Estimated by a model fitted to DFT

cubic TaIr₃(100) with a hexagonal Ru(0001) overlayer was studied in surrogate r2SCAN+rVV10, where its work per unit area to separate the interface into two free surfaces equals 5.89 J m-2. Within surrogate r2SCAN+rVV10, trigonal CaCd₂Sb₂(0001) with a cubic Rb₂PbCl₆(111) overlayer is found to have a work per unit area to separate the interface into two free surfaces of 0.69 J m-2. C40 TaGe₂(101̄1) with a WC-type ZrTe(101̄1) overlayer was studied in surrogate r2SCAN+rVV10, where its work per unit area to separate the interface into two free surfaces equals 2.49 J m-2. monoclinic Bi₂O₃(010) with a hexagonal Pt₂B(101̄0) overlayer was studied in surrogate r2SCAN+rVV10 (remark: this method failed a lab check: work of separation), where its work per unit area to separate the interface into two free surfaces equals 0.99 J m-2. Within surrogate r2SCAN+rVV10, orthorhombic SiSe₂(100) with a cubic K₂SiF₆(111) overlayer is found to have a work per unit area to separate the interface into two free surfaces of 0.11 J m-2. trigonal Er₂O₂Se(0001) with a L10 NbIr(110) overlayer was studied in surrogate r2SCAN+rVV10 (remark: this method failed a lab check: work of separation), where its work per unit area to separate the interface into two free surfaces equals 2.11 J m-2. Within surrogate r2SCAN+rVV10, Fddd TiSi2(001) on P4/nmm PbClF(001) (remark: this method failed a lab check: work of separation) is found to have a work per unit area to separate the interface into two free surfaces of 0.73 J m-2. fcc Co(100) with a rhombohedral PdCoO₂(011̄2) overlayer was studied in surrogate r2SCAN+rVV10, where its work per unit area to separate the interface into two free surfaces equals 2.99 J m-2.